* W2Si2AsP5 (P3m1, #156), Al_P: ML-DD-RSH-CAM (remark: further charges may be stable) transition level below conduction band (0/-1) 0.62 eV
* Cu2ZnSiTe3S (Cm, #8), V_Te: ML-HSE (remark: further charges may be stable) transition level below conduction band (0/-1) 0.31 eV
* SrTiNiGeO6 (R3m, #160), F_O: ML-r²SCAN with HSE06 band edges (remark: further charges may be stable) transition level below conduction band (0/-1) 0.33 eV
* Au3NbTe4 (P-43m, #215), W_Nb: ML-HSE (remark: further charges may be stable) transition level below conduction band (0/-1) 0.26 eV
* magnesium cyanamide (I-42d, #122), N_i: ML-r²SCAN with HSE06 band edges (remark: further charges may be stable) transition level below conduction band (0/-1) 2.79 eV
* Cu2ZnGeSe2S2 (Pmn21, #31), Sb_Ge: ML-r²SCAN with HSE06 band edges (remark: further charges may be stable) transition level below conduction band (0/-1) 0.38 eV
* ZnSnAsP (I212121, #24), Al_Sn: ML-r²SCAN with HSE06 band edges (remark: further charges may be stable) transition level below conduction band (0/-1) 1.13 eV
* Sc2CaGeO6 (R-3, #148), Mn_Sc: ML-HSE (remark: further charges may be stable) transition level below conduction band (0/-1) 3.15 eV